ML-r2SCAN predicts that Al₄LuSe (Cmcm) has a spectral width of the indefinite-permittivity range of 0.000 eV.